Machine-learning estimates for materials that may not exist (not first-principles results)

We ran ML-r2SCAN on Li2ZnSiSe2S2 [C2, no. 5] and found that its average LTC at room temperature excluding isotope scattering, from r2SCAN Boltzmann transport calculations is 7.3 W/mK.
We ran ML-r2SCAN with HSE06 band edges on TaIr/BeTe(001) (remark: this method failed a lab check) and found that its n-type Schottky barrier height is 2.03 eV.
When As5CuS8 [C2] is calculated with ML-r2SCAN+rVV10, the incompressibility is 23.1 GPa.
When a neutral Gd vacancy defect in Li2GdVO4 [R3m, no. 160] (Gd-rich) is calculated with ML-r2SCAN+rVV10, the formation energy E_f is 5.36 eV.